Machine-learning estimates for known or invented materials (not simulated directly):

ML-r²SCAN+rVV10 with HSE06 band edges gives P63/mmc Mg(0001) on R3m MoS2(0001) (remark: this method failed a lab check) an electron barrier of 0.47 eV.
ML-r²SCAN+rVV10 with HSE06 band edges gives Pm-3m NiAl(110) on C2/c Y2SiO5(10-1) (remark: this method failed a lab check) an electron barrier of 2.22 eV.
ML-r²SCAN+rVV10 with HSE06 band edges predicts that the Pm-3m TmTl (110)/P2_1/c HfO2 (111) interface (remark: this method failed a lab check; 4f levels left out) has an electron barrier of 0.93 eV.
ML-r²SCAN+rVV10 with HSE06 band edges predicts that the P2_1/m Ta2Se3 (10-1)/P-3m1 La2O3 (0001) interface (remark: this method failed a lab check) has an electron barrier of 2.44 eV.
ML-r²SCAN+rVV10 with HSE06 band edges gives the Fm-3m TiN (100)/P6_3mc GaN (10-10) interface (remark: this method failed a lab check) an electron barrier of 0.97 eV.
ML-r²SCAN+rVV10 with HSE06 band edges predicts that Pm-3m RuAl(100) on Fm-3m MgO(100), fit 2 (remark: this method failed a lab check) has an electron barrier of 3.13 eV.
ML-r²SCAN+rVV10 with HSE06 band edges gives Fm-3m HoAs(100) on F-43m ZnTe(100) (remark: this method failed a lab check; 4f levels left out) an electron barrier of 1.63 eV.
ML-r²SCAN+rVV10 with HSE06 band edges gives the Fm-3m Pd (111)/C2/c PrNbO4 (010) interface (remark: this method failed a lab check; 4f levels left out) an electron barrier of 1.57 eV.
ML-r²SCAN+rVV10 with HSE06 band edges gives P-3m1 Ta2C(0001) on R-3 ZnGeO3(0001) (remark: this method failed a lab check) an electron barrier of 0.05 eV.
ML-r²SCAN+rVV10 with HSE06 band edges gives the Pm-3m TaIr3 (111)/P6_3/mmc BaNiO3 (10-10) interface (remark: this method failed a lab check) an electron barrier of 0.52 eV.
ML-r²SCAN+rVV10 with HSE06 band edges gives Fm-3m Ag(100) on C2/c Y2MoO6(100) (remark: this method failed a lab check) an electron barrier of 0.52 eV.
ML-r²SCAN+rVV10 with HSE06 band edges gives the Fm-3m ZrN (100)/I-42d AgGaTe2 (110) interface (remark: this method failed a lab check) an electron barrier of 0.64 eV.
ML-r²SCAN+rVV10 with HSE06 band edges predicts that the P6_222 NbGe2 (0001)/Fm-3m NaI (100) interface (remark: this method failed a lab check) has an electron barrier of 1.71 eV.
ML-r²SCAN+rVV10 with HSE06 band edges predicts that Fm-3m Al(111) on I-42d CdGeAs2(100) (remark: this method failed a lab check) has an electron barrier of 0.12 eV.
ML-r²SCAN+rVV10 with HSE06 band edges predicts that P4/mmm NbIr(101) on P-3m1 La2O2S(0001) (remark: this method failed a lab check) has an electron barrier of 0.96 eV.
ML-r²SCAN+rVV10 with HSE06 band edges predicts that the Pnma PdGe (101)/P-4m2 Si3Ge (112) [diamond structure (110)] interface (remark: this method failed a lab check) has an electron barrier of 0.52 eV.